{"compound": "Rh₃Te₂", "space_group": "No. 155", "method": "ML-r²SCAN", "bulk resistivity at room temperature [μΩ·cm]": 20.6}
{"compound": "amorphous B56Ge44 oxynitride with 11% N", "method": "ML-r2SCAN+rVV10", "remark": "a learned potential made the glass", "formation energy per atom (E_form) [eV per atom]": -1.94}
{"compound": "film of orthorhombic PbO(100) on tetragonal BaTiO₃(100)", "method": "ML-r2SCAN+rVV10 with HSE06 band edges", "valence band discontinuity ΔE_v (positive if higher in PbO) [eV]": 1.27}
{"compound": "CoNi15Pt31Cu", "space_group": "P3m1", "method": "ML-r²SCAN", "formation energy [eV per atom]": -0.10}
{"compound": "orthorhombic Ge₂ON₂(110)/α-Ta(100) stack, lattice match 2", "method": "ML-r2SCAN+rVV10", "remark": "this method failed a lab check", "work of separation (WoS) [J/m^2]": 3.85}
{"compound": "Mo₃InLiO₈", "space_group": "No. 156", "system": "palladium-on-oxygen substitution (Pd(O)), growth conditions most conducive to defect formation", "method": "ML-r2SCAN with HSE06 band edges", "remark": "further charges may be stable", "defect formation energy at mid-gap [eV]": 2.60}
{"compound": "Han blue", "space_group": "No. 15", "method": "ML-r2SCAN and HSE06", "static dielectric constant κ": 6.37}
{"compound": "In₂TeS₄", "space_group": "No. 87", "method": "ML-r2SCAN+rVV10", "r2SCAN-BTE orientationally averaged lattice thermal conductivity at 300 K in the isotopically pure limit [W/m·K]": 4.3}
{"compound": "Mo₃Os/Ge(001) Schottky contact", "method": "ML-r2SCAN with HSE06 band edges", "remark": "this method failed a lab check", "n-type SBH [eV]": 0.60}
{"compound": "amorphous C42La24Hf24Mg10 oxide", "method": "ML-r2SCAN+rVV10", "remark": "a learned potential made the glass", "density [g/cm³]": 5.78}
{"compound": "amorphous Hf-Zr-Ti-O (cation ratio Hf:Zr:Ti = 48:32:20)", "method": "ML-r²SCAN", "remark": "a learned potential made the glass", "static k value": 22.2}
{"compound": "In0.25Al0.6875Ga0.0625As/In0.1875Al0.125Ga0.6875As on InP(110)", "method": "ML-HSE06 + spin-orbit coupling", "remark": "this method failed a lab check", "valence band discontinuity ΔE_v (positive if higher in In₀.₂₅Al₀.₆₈₇₅Ga₀.₀₆₂₅As) [eV]": -0.31}
{"compound": "CsCeS2", "space_group": "R-3m", "method": "ML-r2SCAN+rVV10", "remark": "without LO-TO splitting", "highest Γ-point phonon frequency [cm⁻¹]": 250}
{"compound": "amorphous Zn70W16Ta14 oxide", "method": "ML-r2SCAN+rVV10", "remark": "a learned potential made the glass", "density [g/cm³]": 6.39}
{"compound": "amorphous Ta-H-Si (33 at.% H and 25 at.% Si, balance Ta, 2.361 g/cc)", "method": "ML-r²SCAN", "remark": "a learned potential made the glass", "static k value": 16.9}
{"compound": "V3Cu9AgGeRhSe14", "space_group": "P6322", "method": "ML-r²SCAN", "formation energy [eV per atom]": -0.41}